# Estimates from a network trained on simulations for real and hypothetical materials (not calculations)

Ga2ZnBa2P4 [C2/m, No. 12] by ML-r²SCAN (remark: without LO-TO splitting) => top zone-centre optical mode 348 1/cm